Surrogate-model predictions

Compound; Theory; Remark; Work of separation [J/m²]
tetragonal Mo5Ge3(110)/hexagonal Pt2Ge(10-10) junction; ML-estimated r2SCAN+rVV10; -; 3.76
I-43m Pd16S7(110) on Pnma TiB(001); ML-estimated r2SCAN+rVV10; -; 3.86
tetragonal NbP(101)/cubic NbC(100) junction; ML-estimated r2SCAN+rVV10; -; 2.18
I4/mcm Ni2B(101) on P4/mmm CuAu(110); ML-estimated r2SCAN+rVV10; -; 3.17
hexagonal Hf(10-11)/L21 Co2FeAl(110) junction; ML-estimated r2SCAN+rVV10; -; 4.24
L12 ScRh3(100)/fcc Ni(111) junction; ML-estimated r2SCAN+rVV10; -; 4.2
fcc Th(110)/tetragonal NbP(101) junction; ML-estimated r2SCAN+rVV10; -; 3.44
tetragonal TiAl(110)/cubic RbCl(100) junction; ML-estimated r2SCAN+rVV10; this method failed a lab check: work of separation; 0.28
tetragonal CoGa3(001)/fcc Ni(100) junction; ML-estimated r2SCAN+rVV10; -; 3.79
trigonal BaMg2P2(0001)/rhombohedral KPrO2(0001) junction; ML-estimated r2SCAN+rVV10; -; 0.33
1T-PdTe2(0001)/rhombohedral Ge4As2Te7(0001) junction; ML-estimated r2SCAN+rVV10; this method failed a lab check: work of separation; 0.5
hexagonal Ni3N(11-21)/hexagonal Ti2GaC(0001) junction; ML-estimated r2SCAN+rVV10; -; 5.48
tetragonal Sr2Nb5O9(001)/AlB2-type ThNi2(10-11) junction; ML-estimated r2SCAN+rVV10; -; 1.68
orthorhombic YGe(111)/cubic Li2S(111) junction; ML-estimated r2SCAN+rVV10; this method failed a lab check: work of separation; 0.62
Ce(111) on Al-ended LiAlO2(101) (γ-LiAlO2 structure); ML-estimated r2SCAN+rVV10; this method failed a lab check: a work of adhesion's change between two substrates; 2.13
Pnma ScAlO3(100) on F-43m LiZnN(110); ML-estimated r2SCAN+rVV10; -; 1.9
bcc Cs(110)/hexagonal PtSn(10-11) junction; ML-estimated r2SCAN+rVV10; -; 1.17
hexagonal YB2(10-11)/orthorhombic ZrSi(010) junction; ML-estimated r2SCAN+rVV10; -; 2.41
P-6m2 MoC(10-11) on F-43m ZnSe(110); ML-estimated r2SCAN+rVV10; this method failed a lab check: work of separation; 1.54
trigonal Pr2O2S(0001)/chalcopyrite MgGeP2(100) junction; ML-estimated r2SCAN+rVV10; -; 0.66
fcc Pt(111)/cubic LaMg2(111) junction; ML-estimated r2SCAN+rVV10; -; 4.29
tugarinovite-type MoO2(100)–Zr(0001) interface; ML-estimated r2SCAN+rVV10; this method has passed no lab check, and failed one on pairs that react; 3.74
tetragonal Ta3B2(110)/orthorhombic BaAg2(112) junction; ML-estimated r2SCAN+rVV10; -; 2.27
cubic BaF2(110)/hexagonal GaN(10-10) junction; ML-estimated r2SCAN+rVV10; -; 0.79
L10 NbIr(110)/cubic Si(110) junction; ML-estimated r2SCAN+rVV10; this method failed a lab check: work of separation; 4.05
rock-salt KI(100)/trigonal GeO2(10-11) junction; ML-estimated r2SCAN+rVV10; -; 0.44
cubic SrHg(111)/cubic LaSn3(100) junction; ML-estimated r2SCAN+rVV10; -; 1.47
tetragonal CuGaS2(103)/trigonal MgCl2(0001) junction; ML-estimated r2SCAN+rVV10; -; 0.16
Pmn21 AgCd2GaS4(100) on F-43m ScAuSn(110); ML-estimated r2SCAN+rVV10; -; 1.46
L10 MnPt(110)/hexagonal Na3Sb(0001) junction; ML-estimated r2SCAN+rVV10; this method failed a lab check: work of separation; 1.06
pyroxene-type BiGaO3(100)/TiO2(101) [I41/amd] junction; ML-estimated r2SCAN+rVV10; -; 1.15
tetragonal CuGaS2(110)/cubic KCl(100) junction; ML-estimated r2SCAN+rVV10; -; 0.28